Neural-network predictions for real and hypothetical materials (not simulated directly)

[ML-r2SCAN] Cu2Au8In (space group C2/m): K0 = 142 GPa
[ML-r2SCAN with hybrid band edges] a-Lu0.8Si0.2O1.37N0.15 deposited on GaN (remark: a learned potential made the glass; this method failed a lab check): electron injection barrier = 1.81 eV